# Approximate values from a learned model for real and hypothetical materials (not first-principles results)

Calculations on Hf$_{0.77}$Sc$_{0.23}$O$_{x}$ glass with ML-r²SCAN (remark: a learned potential made the glass) yield a static relative permittivity of 19.6.
With ML-r2SCAN+rVV10, we obtain for Pb$_{2}$K$_{2}$Se$_{3}$ in C2/c, No. 15 a G-modulus of 10.1 GPa.
With ML-r2SCAN+D3, we obtain for Se$_{0.46}$Ge$_{0.27}$Si$_{0.14}$Te$_{0.13}$ glass (remark: a learned potential made the glass) an energy of formation of -0.18 eV per atom.
Calculations on CsSi2BO6 in P212121 with ML-r²SCAN yield a static k value of 6.19.
With an ML model of a dielectric-dependent hybrid with spin–orbit coupling, we obtain for β-Al1.5Ga0.5O3/β-AlGaO3 on β-Al0.25Ga1.75O3(010) (remark: this method failed a lab check) a ΔE$_{c}$ (β-AlGaO$_{3}$ relative to β-Al$_{1.5}$Ga$_{0.5}$O$_{3}$) of -0.39 eV.
Calculations on C2H7N5O4 in P21/c with ML-HSE06 yield an enthalpy of formation of -0.30 eV per atom.
Calculations on the (100) surface of CoSn7O16 in Immm with ML-r²SCAN yield an E$_{surf}$ of 1.29 J m⁻².
With ML-r²SCAN, we obtain for amorphous SiO2/HfO2 with an oxide layer of 75% Be and 25% Sr (remark: a learned potential made the glass; this method failed a lab check; the HfO2 is largely crystalline) a ΔVt of -0.315 V.
With ML-r²SCAN, we obtain for the Ba–Sr exchange defect in Ag$_{2}$SrBa$_{2}$ in P4/mbm, No. 127 (charge: 0) an antisite pair formation energy (nearby sites) of 0.01 eV.
Calculations on the lead(111)/bismuth telluride monolayer contact with ML-r2SCAN+rVV10 with HSE06 band edges (remark: this method failed a lab check) yield a Schottky barrier to the conduction band of -0.76 eV.
Calculations on amorphous B0.6Ga0.4O1.5 on InAs with ML-r2SCAN with hybrid band edges (remark: a learned potential made the glass; this method failed a lab check) yield a conduction band offset (barrier for electrons) of 3.39 eV.
Calculations on the interface of InAlAs (12.5% In) with gallium arsenide, coherently strained to (001)-oriented In$_{0.625}$Al$_{0.375}$As with ML-HSE06 with spin–orbit coupling (remark: this method failed a lab check) yield a ΔE$_{c}$ (GaAs relative to In$_{0.125}$Al$_{0.875}$As) of -0.50 eV.
With ML-r2SCAN with HSE06 band edges, we obtain for the N$_{O}$ defect in strontium gallate in P2$_{1}$/c, No. 14 (in the growth environment that most promotes this defect) (remark: further charges may be stable) a ΔH$_{f}$ (E$_{F}$ = E$_{VBM}$ + E$_{g}$/2) of 2.22 eV.
Calculations on Rh$_{3}$PdIr$_{12}$Ce$_{8}$ in Imm2, No. 44 with ML-r²SCAN yield a resistivity ρ at 300 K of 113 micro-ohm cm.
With ML-r²SCAN, we obtain for Ca3V on amorphous SiO2 (remark: a learned potential made the glass) an unrelaxed work of separation of 3.11 J m⁻².
Calculations on CoK$_{2}$SiO$_{4}$ in Pca2$_{1}$, No. 29 with ML-r2SCAN+U and HSE06 yield a static k value of 7.2.
Calculations on the interface of β-(In$_{0.25}$Ga$_{0.75}$)$_{2}$O$_{3}$ with β-(Al$_{0.625}$Ga$_{0.375}$)$_{2}$O$_{3}$, coherently strained to (010)-oriented β-Al$_{0.5}$In$_{0.5}$GaO$_{3}$ with an ML model of a dielectric-dependent hybrid with spin–orbit coupling (remark: this method failed a lab check) yield a ΔE$_{v}$ (β-In$_{0.5}$Ga$_{1.5}$O$_{3}$ relative to β-Al$_{1.25}$Ga$_{0.75}$O$_{3}$) of 0.07 eV.
With ML-r²SCAN, we obtain for the Pt$_{5}$Ni$_{6}$Mn(0 1 0) surface in Cmmm, No. 65 an E$_{surf}$ of 2.13 J m⁻².
Calculations on ditantalum silicide/AlGaN$_{2}$(000-1) with ML-r²SCAN yield an interfacial energy σ of 1.53 J m⁻².
Calculations on Pnma SrIn2O4(001) on I-42d CuGaSe2(110) with ML-r2SCAN+rVV10 with HSE06 band edges yield a ΔE$_{v}$ (SrIn$_{2}$O$_{4}$ relative to CuGaSe$_{2}$) of -2.37 eV.
With ML-r²SCAN, we obtain for Sn$_{3}$MgLa in P4mm, No. 99 a free-carrier plasma frequency of 4.90 eV.
Calculations on SnCdK$_{2}$Br$_{6}$ in R3, No. 146 with ML-r2SCAN+rVV10 yield an enthalpy of formation of -1.33 eV per atom.
With ML-r2SCAN+rVV10, we obtain for Cu2HgSnS3Se in Cm an estimated band gap of 0.00 eV.
With ML-HSE06 with spin–orbit coupling, we obtain for the interface of InGaAs (50% In) with Hg$_{0.0625}$Cd$_{0.9375}$S$_{0.75}$Se$_{0.25}$, coherently strained to (001)-oriented InP (remark: this method failed a lab check) a ΔE$_{v}$ (In$_{0.5}$Ga$_{0.5}$As relative to Hg$_{0.0625}$Cd$_{0.9375}$S$_{0.75}$Se$_{0.25}$) of 1.09 eV.